Machine-learning estimates, not calculations

Within ML-estimated r2SCAN+rVV10, Tl(0001) on Y2Si2O7(110) (thortveitite structure) (remark: this method failed a lab check: a work of adhesion's change between two substrates) is found to have a work of separation of 0.5 J/m².